Rough figures, taken from calculations and perturbed at random

We ran approximate HSE06 on a complex of oxygen-site carbon and hafnium-site yttrium (C_{O}–Y_{Hf}) in ordered Hf₀.₅Zr₀.₅O₂ (Pc) (long-range-ordered alloy) and found that its transition level above valence band (+1/-1) is 3.54 eV. When a complex of hafnium-site silicon and hafnium-site titanium (Si_{Hf}–Ti_{Hf}) in hafnium(IV) oxide (Pca2₁) is calculated with approximate HSE06, the transition level above valence band (0/-1) is 3.61 eV.